Q: What does ML-r²SCAN give for SrIrSn2 (P21/m)?
A: The Im ε_inter at ħω = 0.75 eV is 32.

Task: estimate the ML-r²SCAN result for YPdPt2 (P4/mmm).
Answer: Im ε_inter at ħω = 0.75 eV 10

Q: What does ML-r²SCAN give for DyMg2Au2Ga2 (R-3)?
A: The Im ε_inter at ħω = 0.75 eV is 41.

Q: What does ML-r²SCAN give for La2NiSm (Amm2)?
A: The Im ε_inter at ħω = 0.75 eV is 60.

Task: estimate the ML-r²SCAN result for Cu2In3Au3 (Immm).
Answer: Im ε_inter at ħω = 0.75 eV 65

Q: What does ML-r²SCAN give for Nb2RuSe (P63/mmc)?
A: The Im ε_inter at ħω = 0.75 eV is 43.

Task: estimate the ML-r²SCAN result for Fe8CuSi6Ag4Au (F-43m).
Answer: Im ε_inter at ħω = 0.75 eV 46

Q: What does ML-r²SCAN give for CoAu3Al6 (P3m1)?
A: The Im ε_inter at ħω = 0.75 eV is 17.

Q: What does ML-r²SCAN give for Zr19Sc5Ta3N16 (P-31m)?
A: The Im ε_inter at ħω = 0.75 eV is 42.

Q: What does ML-r²SCAN give for Hf3Pt (Pm-3n)?
A: The Im ε_inter at ħω = 0.75 eV is 45.

Q: What does ML-r²SCAN give for Sr2HfPd3Sb4 (P-4m2)?
A: The Im ε_inter at ħω = 0.75 eV is 18.

Task: estimate the ML-r²SCAN result for ZrTaNb4 (P2/m).
Answer: Im ε_inter at ħω = 0.75 eV 59

Q: What does ML-r²SCAN give for LaVSn2 (P4/mmm)?
A: The Im ε_inter at ħω = 0.75 eV is 39.

Task: estimate the ML-r²SCAN result for Y4Co4Ni3Ge2 (Pca21).
Answer: Im ε_inter at ħω = 0.75 eV 45

Q: What does ML-r²SCAN give for Sc2MgIn9 (P4/mmm)?
A: The Im ε_inter at ħω = 0.75 eV is 76.

Q: What does ML-r²SCAN give for Ca3UGaNi4Ag2 (C2/c)?
A: The Im ε_inter at ħω = 0.75 eV is 49.